A fitted model's guesses for possibly hypothetical materials (not simulated directly)

Ca₃TaON₃ [R3m, no. 160] / ML-DFT-r2SCAN / high-frequency dielectric constant ε∞ 5.31
CdGaAsO [R3] / an ML model of an optimally tuned hybrid / predicted band gap 0.82 eV